ML-r²SCAN gives LaPt5 on c-BN(001) an interfacial energy per unit area (γ_int) of 3.66 J/m^2. ML-r²SCAN predicts that the Ti₃Ir–4H-SiC(0001) interface has an interfacial energy per unit area (γ_int) of 0.79 J/m^2. ML-r²SCAN gives the IrGe–InGaP₂(001) interface an interfacial energy per unit area (γ_int) of 0.80 J/m^2. ML-r²SCAN gives the Os–AlGaN₂(10-10) interface an interfacial energy per unit area (γ_int) of 3.47 J/m^2. ML-r²SCAN predicts that the YS–Si(110) interface, with segregated Te has an interfacial energy per unit area (γ_int) of 0.59 J/m^2. ML-r²SCAN gives the Mn₃Si–4H-SiC(000-1) interface an interfacial energy per unit area (γ_int) of 2.79 J/m^2. ML-r²SCAN predicts that Be5Au on AlP(001) has an interfacial energy per unit area (γ_int) of 1.05 J/m^2. ML-r²SCAN predicts that the Er₂Pt–InGaP₂(001) interface has an interfacial energy per unit area (γ_int) of -1.23 J/m^2. ML-r²SCAN predicts that the ZrGa–BeTe(001) interface has an interfacial energy per unit area (γ_int) of 0.27 J/m^2. ML-r²SCAN gives the TaRh₃–AlGaAs₂(110) interface an interfacial energy per unit area (γ_int) of 0.67 J/m^2. ML-r²SCAN predicts that the ScIr–InAs(001) interface has an interfacial energy per unit area (γ_int) of 0.41 J/m^2. ML-r²SCAN gives Ti3AlC2 on Si(001) an interfacial energy per unit area (γ_int) of -0.58 J/m^2.